Machine-learning estimates, not calculations

## HfO<sub>2</sub> (hafnium(IV) oxide) (space group Pca2<sub>1</sub>), complex of a Na-on-Hf substitution and a P-on-Hf substitution
ML-estimated HSE results
remark: shallow levels aren't counted
transition level below conduction band (-4/-6): 0.5 eV